All values below are estimates from a machine-learned model of what the named method would give, not calculations or measurements. Some random noise has been added.

Estimated interstitial detachment energy (cost of moving the added interstitial far from the cluster, all species neutral) for the complex formed when interstitial Pt joins the In4V complex in diamond-cubic Ge (ML-estimated HSE06 hybrid DFT): 1.3 eV.
The table lists the ML-estimated r2SCAN meta-GGA relaxed separation work (lower of the values for leaving the impurity on the film or on the substrate) for the Pd (001)-on-C-ended WC (0001) interface carrying Cl at a dose of 5.7e14 cm^-2 (remark: not checked against measurements) as 1.55 J/m².
The predicted interfacial work of separation (both surfaces relaxed, impurity retained by the one that binds it more strongly) for Na (110) bonded to Si-ended CoSi (111) with Cl at a dose of 8.3e14 cm^-2 in between (remark: not checked against measurements), using ML-estimated r2SCAN meta-GGA, is about 1.28 J/m².
For reference, the ML-estimated r2SCAN meta-GGA work of separation after relaxation for Pd (001)/PtCoO<sub>2</sub> (01-12) with 4.3 atoms/nm² of Mg between film and substrate (remark: not checked against measurements) is about 1.7 J/m².
The ML-estimated HSE06 hybrid DFT data give the E_bind (neutral pair from neutral constituents, positive if bound) for the N–Zr complex (N_Ge–Zr_Si) in zinc-blende SiGe (alloy with ordered site occupancy) as 2.6 eV.
The ML-estimated HSE06 hybrid DFT data give the total binding energy for the vacancy-dopant cluster Mg2Se2V in diamond cubic Si (Fd-3m) (remark: all defects neutral) as about 8.3 eV.
Note that the ML-estimated r2SCAN meta-GGA interfacial segregation energy (energy at the preferred interface site, taking the semiconductor interior as zero) for an interface between Gd (hcp) and Si (100) containing substitutional P (remark: an idealized interface) is -1.7 eV.
